Rough figures, taken from calculations and perturbed at random

[approximate HSE06] monoclinic HfO2 (P21/c), In on Hf's site next to S on O's site (remark: a level of In_Hf–S_O may be missing): (3+/1+) thermodynamic transition level above the valence band edge = 1.45 eV
[approximate HSE06] alpha-Al2O3 (R-3c), Mg on Al's site next to Zr on Al's site: association energy (Mg_Al^{0} + Zr_Al^{1+} -> (Mg_Al–Zr_Al)^{1+}, > 0 is attractive) = 0.59 eV